Machine-learning estimates, not calculations

m-HfO2, Ta on the Hf site beside Fe replacing a Hf atom
functional: ML-HSE06
binding energy (attraction positive) for Fe_Hf(-2) + Ta_Hf(0) → Fe_Hf–Ta_Hf(-2): 0.16 eV

wurtzite AlN, Na_Al substitution paired with interstitial chromium
functional: ML-estimated HSE06
association energy for Na_Al(-1) + Cr_i(+2) → Na_Al–Cr_i(+1): 2.75 eV

α-Al2O3, Cr_i in charge state +1
functional: ML-predicted r2SCAN
long-range migration barrier: 3.23 eV

ZB GaAs, Mo at a site normally held by Ga in the first coordination shell of C on the As sublattice
functional: ML-estimated HSE06
binding energy with the Fermi level at mid-gap: 0.45 eV

GaP (F-43m), Na migration by the vacancy mechanism, zinc-blende, on Ga's site, paired with a vacancy of Ga, charge -5
functional: ML-estimated r2SCAN
energy barrier for diffusion (excluding formation): 2.18 eV

β-Si3N4 (P63/m), vacancy on the N sublattice with Lu on the Si sublattice as its nearest neighbour
functional: estimated HSE06
binding energy (positive if they attract) (Fermi level at mid-gap): 2.57 eV

SiGe, ordered as zinc blende (the real alloy is random), N on the Ge site beside Al substituting for Ge
functional: ML-predicted HSE06
remark: shallow levels aren't counted
transition level above valence band (0/-1): 0.67 eV

bixbyite Sc2O3, complex of Sn occupying one Sc site and an empty O lattice site at nearest-neighbour separation
functional: surrogate HSE06
remark: shallow levels aren't counted
ε(0/-1) − E_V: 4.65 eV

ZrSiO4, interstitial Ag with charge +2, zircon-type
functional: estimated r2SCAN
migration enthalpy: 0.26 eV

SiO2 (P3221), interstitial Sb diffusion, α-quartz, charge 0
functional: ML-estimated r2SCAN
hopping barrier for long-range diffusion: 0.65 eV

diamond, S_C-Cr_i complex
functional: ML-HSE06
binding energy in the neutral charge state: 3.41 eV

monoclinic ZrO2, Ba on Zr's site next to Ti on Zr's site
functional: estimated HSE06
remark: shallow levels aren't counted
position of the -2/-3 level above the VBM: 4.38 eV

Hf0.5Zr0.5O2 in hafnia's polar orthorhombic form, with Hf and Zr in alternate (001) planes, interstitial Mn and the Sr_Hf substitutional defect side by side
functional: ML-predicted HSE06
remark: shallow levels aren't counted
transition level for +1/0 relative to the VBM: 2.55 eV

wurtzite GaN, Hf substituting for Ga with the Cr interstitial as its nearest neighbour
functional: ML-predicted HSE06
equilibrium binding energy at the conduction band's bottom: 0.43 eV

crystalline InGaZnO4, with Ga and Zn ordered in rows, Re replacing a Ga atom paired with Ta at a Ga site
functional: ML-predicted HSE06
defect-pair binding energy for Re_Ga(0) + Ta_Ga(+2) → Re_Ga–Ta_Ga(+2): 0.32 eV

dicopper oxide (Cu₂O) (Pn3̄m), complex formed by a vanadium interstitial and Ti replacing Cu
functional: ML-predicted hybrid DFT (HSE06)
E_bind (Ti_Cu⁰ + vanadiumᵢ⁰ ⇌ (Ti_Cu-vanadiumᵢ)⁰, positive if bound): 1.16 eV